Source of all values: a machine-learned model estimating the named method's output, not calculations or measurements. Some random noise has been added.

ML-estimated r2SCAN | a substitutional Ge atom at the amorphous B0.9Hf0.1O1.55/Si(001) interface (remark: an idealized interface; a learned potential made the glass) | segregation energy (energy change on moving the dopant from inside the semiconductor to its most stable interface site) | -0.1 eV
The predicted segregation energy (negative when the best interface site is more stable than a site inside the semiconductor) for a substitutional Al atom at the buried interface of CaGe-covered Si(110) (remark: an idealized interface), using ML-estimated r2SCAN, is -0.8 eV.
Estimated segregation energy per atom (most stable interface position minus a position inside the semiconductor) for the V3Sn/Si(110) heterointerface hosting a single vanadium interstitial (remark: an idealized interface) (ML-estimated r2SCAN): about -2.8 eV.
Note on an extra Ag atom between lattice sites at the interface of Si(111) with an overlayer of Fe3Si (remark: an idealized interface): dopant segregation energy with ML-estimated r2SCAN is -1.6 eV.
Based on ML-estimated r2SCAN, the segregation energy (negative when the best interface site is more stable than a site inside the semiconductor) for vanadium at an interstitial site where TiSi2 meets Ge(110) (remark: an idealized interface) is estimated at about -3.0 eV.
Here the interfacial segregation energy for one Al atom in an interstitial position at the interface between ErZn12 and SiGe(110) (remark: an idealized interface) is given by ML-estimated r2SCAN as -2.6 eV.
Based on ML-estimated r2SCAN, the interfacial dopant segregation energy for the Nb3Au2/Ge(001) heterointerface hosting Bi at a site normally held by Ge (remark: an idealized interface) is estimated at -1.5 eV.
Result for one Ta atom in an interstitial position at the junction of CoSi and SiGe(001) (remark: an idealized interface), ML-estimated r2SCAN level, dopant segregation energy: -3.1 eV.
The segregation energy (dopant energy at the best interface site minus that inside the semiconductor) obtained with ML-estimated r2SCAN for the Ti2Ga3/Si(001) heterointerface hosting the Sc interstitial (remark: an idealized interface) is about -1.9 eV.
ML-estimated r2SCAN | the N interstitial placed at the Co-on-Si(001) interface (remark: an idealized interface) | dopant segregation energy (positive if the dopant prefers the semiconductor interior to every interface site) | -2.1 eV
With the ML-estimated r2SCAN functional, the bulk-to-interface segregation energy for the Ti_i defect at the interface between RhSi and Si(110) (remark: an idealized interface) works out to -2.2 eV.
Entry for substitutional Al on the Si site at the buried interface of amorphous ScTaO4-covered SiGe(001) (remark: an idealized interface; a learned potential made the glass): ML-estimated r2SCAN segregation energy = about -1.0 eV.
The short answer is that the ML-estimated r2SCAN solute segregation energy (energy with the dopant at its preferred interface site less that with it in the semiconductor) for GdSi on Si(110) with the C_i defect at the interface (remark: an idealized interface) is -3.3 eV.
As for the Zn/Ge(001) interface with Bi at a site normally held by Ge (remark: an idealized interface), the dopant segregation energy (positive if the dopant prefers the semiconductor interior to every interface site) with ML-estimated r2SCAN comes out at -1.5 eV.
The ML-estimated r2SCAN number for the segregation energy (minimum dopant energy over interface sites minus its energy within the semiconductor) of As on the Si sublattice located at the Si(001)/amorphous Sc0.9Hf0.1O1.55 boundary (remark: an idealized interface; a learned potential made the glass) is -0.42 eV.
With ML-estimated r2SCAN, the segregation energy per atom (most stable interface position minus a position inside the semiconductor) for substitutional Al in the interfacial region of amorphous Al2Si2O7/Ge(001) (remark: an idealized interface; a learned potential made the glass) is -3.7 eV.
Checked the ML-estimated r2SCAN best-site segregation energy for Mg substituting for Si at the Si(001) face beneath a layer of amorphous Y2O3 (remark: an idealized interface; a learned potential made the glass) and got about -2.0 eV.
Within ML-estimated r2SCAN, the segregation energy (energy change on moving the dopant from inside the semiconductor to its most stable interface site) for Ge occupying one Si site at the plane of contact between Lu and Si(110) (remark: an idealized interface) comes to about -0.37 eV.
